## La16Hf2Cu2Ir6Pt5 (I4/m, no. 87)
ML-r²SCAN results
formation energy: -0.79 eV/atom

## amorphous Al0.7B0.3N/ML WSe2 stack
ML-r2SCAN with hybrid band edges results
remark: a learned potential made the glass; this method failed a lab check
electron barrier: 1.11 eV